Calculated results with some random noise added

Q: What does approximate r2SCAN give for interstitially diffusing N, q = -3 in Al2O3 (corundum)?
A: The energy barrier for diffusion (excluding formation) (in all three dimensions) is 3.23 eV.

Q: What does approximate HSE06 give for the +1 state of O-site F with an adjacent O vacancy in wurtzite BeO (remark: At the highest saddle the closed shell isn't the lowest electronic state)?
A: The diffusion barrier (within the (0 0 1) plane) is 4.98 eV.

Q: What does approximate r2SCAN give for mobile interstitial Na, q = +1 in zinc-blende ZnTe?
A: The diffusion barrier (in all three dimensions) is 0.93 eV.

Task: estimate the approximate r2SCAN result for Au in interstitial configuration [-1] in monoclinic HfO2 (remark: The r2SCAN search in 96 sites also met a path whose top is at only about 1.6 eV).
Answer: hopping barrier for long-range diffusion (within the (1 0 0) plane) 2.29 eV

Q: What does approximate r2SCAN give for interstitial Br atoms carrying total charge -1 in SiC (3C) (remark: The final single points moved r2SCAN's barrier by -0.14 eV, so it depends on the k-points, or on which electronic state a run finds)?
A: The kinetic barrier to long-range diffusion (in all three dimensions) is 1.06 eV.

Q: What does approximate r2SCAN give for the +3 state of the interstitial B atom in GeO2 (space group P3121) (α-quartz) (remark: r2SCAN's barrier changed by +0.32 eV from the smaller supercell to the larger, so it may not be converged in the cell's size)?
A: The rate-limiting migration barrier (along [0 0 1]) is 1.08 eV.

Q: What does approximate r2SCAN give for F hopping via vacancies in GaN (space group P63mc) (wurtzite, on N's site, paired with a vacancy of N, charge +3) (remark: The guest and the vacancy have formal charges of one sign, so they may repel, and be kept together only by the definition)?
A: The diffusion barrier (within the (0 0 1) plane) is 3.34 eV.

Task: estimate the approximate r2SCAN result for interstitial W diffusion in AlAs (space group F-43m) (zinc-blende, charge 0) (remark: At the highest saddle the closed shell isn't the lowest electronic state; If the spin changes on the way, to 2 unpaired electrons, the barrier in r2SCAN could be as low as 2.65 eV).
Answer: rate-limiting migration barrier (in all three dimensions) 2.91 eV

Q: What does approximate r2SCAN give for vacancy-assisted Al on Sc sites (with V_Sc) in charge state -3 in Sc2O3 (space group Ia-3) (bixbyite)?
A: The migration barrier (in all three dimensions) is 1.96 eV.

Task: estimate the approximate r2SCAN result for Hf migration by the interstitial mechanism in GaAs (space group F-43m) (zinc-blende, charge +1, unpaired electrons: 3) (remark: The search reached its limit of time before it had tried every likely hop, so a lower path is likelier than usual; If the spin changes on the way, to 1 unpaired electrons, the barrier in r2SCAN could be as low as 0.88 eV).
Answer: migration energy (in all three dimensions) 1.68 eV